Estimates, from a fitted model

For each compound: ML-estimated volume per atom [Å³]; ML-estimated thermal conductivity λ [W m⁻¹ K⁻¹]; ML-estimated bulk modulus [GPa]; ML-estimated heat of formation [eV/atom]; ML-estimated rigidity modulus [GPa]
Cd3MgNb2O9 = 12.04 2.21 150 -2.35 60
CsNa6SbO6 (R-3m) = 14.81 1.65 55 -1.75 30.4
Cl1 In1 Rb6 Se4 = 36.3 0.61 18 -1.41 8.3
O8 Si3 Sr1 Zn1 = 13.37 1.96 80 -3.06 38.7
Br1 O3 Rb1 Si1 Sr1 = 19.64 1.24 47 -2.92 24.9
Li1 Ni2 Y1 = 16.03 32.1 76 -0.24 28.2
Na4Sb11Ga2O20F = 16.08 1.33 40 -1.66 22.2
ZrFeH9C6Br3 = 13.35 1.61 13 -0.35 7.2
Bi0.57Sr0.43FeO3 = 12.25 2.67 130 -1.86 63
Na4Cl2O = 19.62 2.23 30 -1.82 18.0
CdCl (cadmium monochloride) = 25.8 1.27 23 -0.98 9.8
Ca5 F1 O12 Si3 = 12.82 2.41 100 -3.45 48.0
C7H6ClNO4 = 10.66 1.90 13 -0.35 6.2
Ba2 Cu1 H2 S12 Se4 = 23.5 0.79 21 -0.52 9.7
SmCrS2O = 16.36 2.58 110 -2.16 56
I4 Re1 = 36.9 1.00 14 -0.12 7.8